Estimates, from a fitted model

# ML-estimated band-gap energy [electron volts]; ML-estimated mean atomic volume [Å³]
S0.96Sb0.04 is 2.48 26.7
Sr2YAlTe5 is 1.57 33.0
La3InCuTe7 is 0.99 31.7
K2PdBr3.12Cl0.88 is 1.69 32.6
Cd2AsCuSe4 is 1.28 25.0
Lu0.9985AlPr0.0015O3 is 7.98 9.95
Na0.89Cu0.11In5S8 is 2.05 22.6
Li0.7VAg0.3SeO5 is 2.16 13.01